Rough figures, taken from calculations and perturbed at random.

The approximate r2SCAN data give the solute-vacancy binding energy (positive if they attract) for Ta-vacancy-assisted migration of Ta-site Ge in Ta (Im-3m, bcc) as about 0.51 eV.
Going by approximate r2SCAN, the solute-vacancy binding energy (positive if they attract) for Ta-vacancy-assisted migration of Ta-site Si in Ta (Im-3m, bcc) should be about 0.6 eV.
Note on Al-vacancy-assisted migration of Al-site W in Al (Fm-3m, fcc): solute-vacancy binding energy (positive if they attract) with approximate r2SCAN is 0.07 eV.
Applied to Al-vacancy-assisted migration of Al-site Mo in Al (Fm-3m, fcc), approximate r2SCAN gives the solute-vacancy binding energy (positive if they attract) as about 0.05 eV.
Our approximate r2SCAN estimate of the solute-vacancy binding energy (positive if they attract) for W-vacancy-assisted migration of W-site Si in W (Im-3m, bcc) is 0.4 eV.
As for Pt-vacancy-assisted migration of Pt-site Pd in Pt (Fm-3m, fcc), the solute-vacancy binding energy (positive if they attract) with approximate r2SCAN comes out at -0.08 eV.
Checked the approximate r2SCAN solute-vacancy binding energy (positive if they attract) for Zr migration by the vacancy mechanism in Au (Fm-3m, fcc, on Au's site, paired with a vacancy of Au) and got 0.21 eV.
Question: For Nb-vacancy-assisted migration of Nb-site Mg in Nb (Im-3m, bcc), what is the solute-vacancy binding energy (positive if they attract) in approximate r2SCAN? Answer: 0.37 eV.
The approximate r2SCAN value of the solute-vacancy binding energy (positive if they attract) for Pt-vacancy-assisted migration of Pt-site Al in Pt (Fm-3m, fcc) is -0.01 eV.
For the solute-vacancy binding energy (positive if they attract) of Ge migration by the vacancy mechanism in Nb (Im-3m, bcc, on Nb's site, paired with a vacancy of Nb), approximate r2SCAN yields about 0.48 eV.
The value we adopt for the approximate r2SCAN solute-vacancy binding energy (positive if they attract) of Nb-vacancy-assisted migration of Nb-site Al in Nb (Im-3m, bcc) is 0.3 eV.
For reference, the approximate r2SCAN solute-vacancy binding energy (positive if they attract) for Rh-vacancy-assisted migration of Rh-site Co in Rh (Fm-3m, fcc) is -0.08 eV.
We report the approximate r2SCAN solute-vacancy binding energy (positive if they attract) for Ni-vacancy-assisted migration of Ni-site Sn in Ni (Fm-3m, fcc) as 0.46 eV.
Approximate r2SCAN puts the solute-vacancy binding energy (positive if they attract) for Ga migration by the vacancy mechanism in W (Im-3m, bcc, on W's site, paired with a vacancy of W) at 0.50 eV.
